Estimates for ideal, clean interfaces

{"formula": "Pm-3m Na3OCl (100) with a F-43m ZrCoBi (100) overlayer", "xc": "estimated r2SCAN+rVV10", "work of separation W_sep [J m-2]": 1.58}
{"formula": "P42/mnm RuO2 (110) with a Cmcm CrB (111) overlayer", "xc": "estimated r2SCAN+rVV10", "work of separation W_sep [J m-2]": 2.8}
{"formula": "P4/mmm MnPd (110) with a R-3m LiPb (01-12) overlayer", "xc": "estimated r2SCAN+rVV10", "work of separation W_sep [J m-2]": 1.94}
{"formula": "Pnma BaCl2 (100) with a Pm-3m LaPd3 (100) overlayer", "xc": "estimated r2SCAN+rVV10", "remark": "this method failed a lab check: work of separation", "work of separation W_sep [J m-2]": 0.6}
{"formula": "Fddd Ag2SO4 (001) with a Pm-3m SrTl (110) overlayer", "xc": "estimated r2SCAN+rVV10", "remark": "this method failed a lab check: work of separation", "work of separation W_sep [J m-2]": 1.62}
{"formula": "Cmc21 Mg2PN3 (100) with a P42/mnm TaO2 (110) overlayer", "xc": "estimated r2SCAN+rVV10", "remark": "this method failed a lab check: work of separation", "work of separation W_sep [J m-2]": 1.19}
{"formula": "Im-3m Li (110) with a Pm-3m SrTl (111) overlayer", "xc": "estimated r2SCAN+rVV10", "work of separation W_sep [J m-2]": 1.24}
{"formula": "P63mc ZnS (0001)A with a R-3m SnSb2Te4 (0001) overlayer", "xc": "estimated r2SCAN+rVV10", "work of separation W_sep [J m-2]": 0.38}
{"formula": "Pnma TiSi (001) with an Im-3m Na (110) overlayer", "xc": "estimated r2SCAN+rVV10", "work of separation W_sep [J m-2]": 1.17}
{"formula": "Fm-3m NiO (100) with a Pm-3m KZnF3 (110) overlayer", "xc": "estimated r2SCAN+rVV10", "work of separation W_sep [J m-2]": 0.86}
{"formula": "Nb (110)/YTaO4 (010) interface", "xc": "estimated r2SCAN+rVV10", "remark": "this method failed a lab check: a work of adhesion's change between two substrates", "work of separation W_sep [J m-2]": 1.53}
{"formula": "C2/m SrBi2O4 (100) with a P63/mmc BaAgP (10-10) overlayer", "xc": "estimated r2SCAN+rVV10", "work of separation W_sep [J m-2]": 0.36}
{"formula": "Im-3m Cr(100) on Fd-3m Pd13Te3(100)", "xc": "estimated r2SCAN+rVV10", "work of separation W_sep [J m-2]": 3.54}
{"formula": "RuAl(110) on PdSi(011) (MnP structure)", "xc": "estimated r2SCAN+rVV10", "remark": "this method has passed no lab check, and failed one on pairs that react", "work of separation W_sep [J m-2]": 3.12}
{"formula": "P63mc InN (10-10) with a Fm-3m Ir (110) overlayer", "xc": "estimated r2SCAN+rVV10", "remark": "this method failed a lab check: work of separation", "work of separation W_sep [J m-2]": 2.92}
{"formula": "P-43m Cu3VS4 (110) with an I4/mcm Mo2B (101) overlayer", "xc": "estimated r2SCAN+rVV10", "remark": "this method failed a lab check: work of separation", "work of separation W_sep [J m-2]": 2.98}
{"formula": "P-4m2 InGaP2 (100) [zincblende (110)] with a P-4m2 AlInAs2 (100) [zincblende (110)] overlayer", "xc": "estimated r2SCAN+rVV10", "work of separation W_sep [J m-2]": 1.95}
{"formula": "Cmcm NbB (001) with a P6/mmm YB2 (11-20) overlayer", "xc": "estimated r2SCAN+rVV10", "work of separation W_sep [J m-2]": 3.56}
{"formula": "F-43m CdS(100) on F-43m LiAlSi(100)", "xc": "estimated r2SCAN+rVV10", "work of separation W_sep [J m-2]": 2.19}
{"formula": "P63/mmc Ru (10-10) with a P-3m1 Co2AlSi2 (0001) overlayer", "xc": "estimated r2SCAN+rVV10", "work of separation W_sep [J m-2]": 4.52}
{"formula": "P2/c InTaO4 (010) with a Cmc21 Si2N2O (110) overlayer", "xc": "estimated r2SCAN+rVV10", "work of separation W_sep [J m-2]": 2.68}
{"formula": "P63/mmc TlInS2(0001) on P63/mmc MoSe2(0001)", "xc": "estimated r2SCAN+rVV10", "work of separation W_sep [J m-2]": 0.23}
{"formula": "R-3m RbDyO2(10-14) on P-3m1 SnSe2(0001)", "xc": "estimated r2SCAN+rVV10", "work of separation W_sep [J m-2]": 0.48}
{"formula": "I4/mmm NbPd3 (112) with a P21/c MoO2 (100) overlayer", "xc": "estimated r2SCAN+rVV10", "work of separation W_sep [J m-2]": 2.49}
{"formula": "P-4m2 Ga2AsP (100) [zincblende (110)] with a F-43m AlP (100) overlayer", "xc": "estimated r2SCAN+rVV10", "work of separation W_sep [J m-2]": 1.35}
{"formula": "Immm Sr2PdO3 (001) with a Pnma Co2Si (001) overlayer", "xc": "estimated r2SCAN+rVV10", "remark": "this method failed a lab check: work of separation", "work of separation W_sep [J m-2]": 1.57}
{"formula": "Im-3m Mo (100) with a Fm-3m Fe3Al (110) overlayer", "xc": "estimated r2SCAN+rVV10", "work of separation W_sep [J m-2]": 4.39}
{"formula": "R-3m Ti5Al2C3 (0001) with an Im-3m Mo (110) overlayer", "xc": "estimated r2SCAN+rVV10", "work of separation W_sep [J m-2]": 4.91}
{"formula": "P63/mmc Lu (10-10) with a Pm-3m ZrRh3 (100) overlayer", "xc": "estimated r2SCAN+rVV10", "work of separation W_sep [J m-2]": 5.07}
{"formula": "P21/m TaSe3 (10-1) with a Pbam Y4C5 (100) overlayer", "xc": "estimated r2SCAN+rVV10", "work of separation W_sep [J m-2]": 1.59}
{"formula": "Fm-3m PbS (100) with a P6/mmm LaGa2 (10-12) overlayer", "xc": "estimated r2SCAN+rVV10", "remark": "this method failed a lab check: work of separation", "work of separation W_sep [J m-2]": 1.55}
{"formula": "I4/mcm Ni2B (211) with a Pnma Ni2Si (100) overlayer", "xc": "estimated r2SCAN+rVV10", "work of separation W_sep [J m-2]": 4.56}